These calculated values have been blurred a little, so none is exact

Q: What does approximate DFT-HSE06 give for the S-Ga pair (S_Si–Ga_Si) in Si?
A: The ε(+/0) − E_v is 1.07 eV.

Q: What does approximate DFT-HSE06 give for interstitial N next to interstitial N in monoclinic HfO2 (space group P21/c)?
A: The ε(−/2−) − E_v is 3.58 eV.

Q: What does approximate DFT-HSE06 give for the vacancy-Al pair (V_Ga–Al_Ga) in β-Ga2O3 (space group C2/m) (remark: the host may rearrange around Al_Ga–v_Ga(-2); Al_Ga–v_Ga can rearrange into a lower defect)?
A: The ε(−/2−) − E_v is 2.41 eV.

Q: What does approximate DFT-HSE06 give for the Sr-Ga pair (Sr_Zr–Ga_Zr) in monoclinic ZrO2 (remark: the host may rearrange around Ga_Zr–Sr_Zr(0); the host may rearrange around Ga_Zr–Sr_Zr(-1))?
A: The ε(0/−) − E_v is 1.14 eV.

Task: estimate the approximate DFT-HSE06 result for the La-Al pair (La_Zr–Al_Si) in zircon (ZrSiO4) (remark: Al_Si–La_Zr(+2) can rearrange into a lower defect; the host may rearrange around Al_Si–La_Zr(+2); the host may rearrange around Al_Si–La_Zr(+1)).
Answer: ε(2+/+) − E_v -0.1 eV

Q: What does approximate DFT-HSE06 give for the W-Ga pair (W_Hf–Ga_Hf) in ordered Hf0.5Zr0.5O2 (space group Pc) (alloy in an ordered configuration) (remark: a level of Ga_Hf–W_Hf may be missing)?
A: The ε(+/0) − E_v is 3.45 eV.

Q: What does approximate DFT-HSE06 give for Si on Ga's site next to a vacancy of Ga in CuAu-I ordered InGaAs2 (space group P-4m2) (an ordered alloy) (remark: Si_Ga–v_Ga(-2) can rearrange into a lower defect; Si_Ga–v_Ga can rearrange into a lower defect)?
A: The ε(−/2−) − E_v is 0.29 eV.

Task: estimate the approximate DFT-HSE06 result for the vacancy-Li pair (V_Zn–Li_Zn) in ZnSe (remark: Li_Zn–v_Zn can rearrange into a lower defect).
Answer: ε(0/−) − E_v 0.43 eV

Task: estimate the approximate DFT-HSE06 result for the vacancy-N pair (V_W–N_S) in tungstenite (WS2) (space group P6_3/mmc).
Answer: ε(0/−) − E_v 0.48 eV

Q: What does approximate DFT-HSE06 give for As on Ge's site next to a vacancy of Ge in rutile GeO2 (space group P42/mnm) (remark: the host may rearrange around As_Ge–v_Ge(0); As_Ge–v_Ge can rearrange into a lower defect)?
A: The ε(0/2−) − E_v is 1.46 eV.

Task: estimate the approximate DFT-HSE06 result for the vacancy-Hf pair (V_Si–Hf_Si) in low quartz (SiO2) (remark: a lower state of Hf_Si–v_Si(+1) may be missing; Hf_Si–v_Si can rearrange into a lower defect).
Answer: ε(+/0) − E_v 0.98 eV

Task: estimate the approximate DFT-HSE06 result for the Y-Si pair (Y_Hf–Si_Hf) in zircon-type HfSiO4.
Answer: ε(−/2−) − E_v 5.5 eV

Task: estimate the approximate DFT-HSE06 result for F on N's site next to a vacancy of Ga in wurtzite GaN (space group P63mc).
Answer: ε(+/0) − E_v 0.81 eV

Task: estimate the approximate DFT-HSE06 result for the Si-O pair (Si_Ga–O_As) in GaAs (remark: O_As–Si_Ga(-2) has rearranged away from the named sites).
Answer: ε(0/2−) − E_v 1.6 eV

Q: What does approximate DFT-HSE06 give for the O-H pair (O_i–H_i) in α-Al2O3?
A: The ε(2+/+) − E_v is 1.11 eV.

Q: What does approximate DFT-HSE06 give for the F-Sc pair (F_i–Sc_Si) in 4H-SiC (space group P6_3mc)?
A: The ε(0/2−) − E_v is 1.88 eV.

Q: What does approximate DFT-HSE06 give for Ag on Cd's site next to P on Te's site in zinc-blende CdTe (space group F-43m) (remark: the host may rearrange around Ag_Cd–P_Te(0))?
A: The ε(0/−) − E_v is 0.17 eV.

Q: What does approximate DFT-HSE06 give for the vacancy-N pair (V_Ga–N_P) in GaP (remark: N_P–v_Ga can rearrange into a lower defect)?
A: The ε(−/2−) − E_v is 1.03 eV.